These notes report only estimates from a machine-learned model of what the named methods would give, not calculations or measurements. Some random noise has been added.

Checked the ML-estimated r²SCAN interfacial segregation energy for a single C atom replacing Si at the Si(001) face beneath a layer of a-ScTaO<sub>4</sub> (remark: an idealized interface; a learned potential made the glass) and got -1.3 eV.
In the ML-estimated r²SCAN description of a single N interstitial sitting between the Au (fcc) film and the Si(110) surface (remark: an idealized interface), the segregation energy (negative when the best interface site is more stable than a site inside the semiconductor) is about -1.86 eV.
Note on C on a host lattice site at the interface of Ge(001) with an overlayer of Nb<sub>5</sub>Si<sub>3</sub> (relaxed from COD 1528784) (remark: an idealized interface): segregation energy (dopant energy at the best interface site minus that inside the semiconductor) with ML-estimated r²SCAN is about -2.00 eV.
At the ML-estimated r²SCAN level, the interface segregation energy (lowest-energy interface site minus semiconductor bulk site) for interstitial Zn at the interface that Si(001) forms with Be<sub>5</sub>Au (relaxed from COD 1510596) (remark: an idealized interface) is -2.6 eV.
If you need the minimum segregation energy (interface minus semiconductor interior, at the most favourable site) for vanadium at an interstitial site located at the Si(111)/Nb<sub>3</sub>Ir boundary (remark: an idealized interface), ML-estimated r²SCAN gives -2.6 eV.
At the ML-estimated r²SCAN level, the bulk-to-interface transfer energy (dopant energy at the best interface site minus that in the semiconductor) for substitutional In placed at the YRh-on-Si(111) interface (remark: an idealized interface) is -1.8 eV.
The ML-estimated r²SCAN number for the segregation energy (negative when the best interface site is more stable than a site inside the semiconductor) of the Zn-on-Si substitution placed at the a-Al<sub>0.6</sub>Ti<sub>0.4</sub>O<sub>1.7</sub>-on-Si(001) interface (remark: an idealized interface; a learned potential made the glass) is 0.2 eV.
In the case of Bi on the Si sublattice in the interfacial region of Ta<sub>2</sub>Ni (relaxed from COD 1524530)/Si(001) (remark: an idealized interface), the segregation energy (best interface site versus semiconductor bulk, negative values favour pile-up) from ML-estimated r²SCAN is -0.5 eV.
We report the ML-estimated r²SCAN bulk-to-interface segregation energy for the Y/SiGe(001) interface with the In_Si substitutional defect (remark: an idealized interface) as about -0.8 eV.
Here the segregation energy for a single C interstitial at an interface site in the Er<sub>5</sub>Si<sub>3</sub> (Mn5Si3 type)/Si(001) stack (remark: an idealized interface) is given by ML-estimated r²SCAN as -3.1 eV.
For reference, the ML-estimated r²SCAN interfacial segregation energy (energy at the preferred interface site, taking the semiconductor interior as zero) for Ni<sub>3</sub>Ge (Cu3Au type) on Si(110) with Ga on the Si sublattice at the interface (remark: an idealized interface) is -0.41 eV.
Applied to an interstitial W atom at the junction of Hf<sub>2</sub>Cu and Si(110) (remark: an idealized interface), ML-estimated r²SCAN gives the minimum segregation energy (interface minus semiconductor interior, at the most favourable site) as -2.9 eV.
If ML-estimated r²SCAN is used for the Cr interstitial at the YGa<sub>6</sub> (relaxed from COD 1523759)/Si(001) interface (remark: an idealized interface), the resulting segregation energy (dopant energy at the best interface site minus that inside the semiconductor) is -0.5 eV.
Estimated interfacial segregation energy for an interstitial Nb atom sitting between the Ti film and the Ge(110) surface (remark: an idealized interface) (ML-estimated r²SCAN): -3.3 eV.
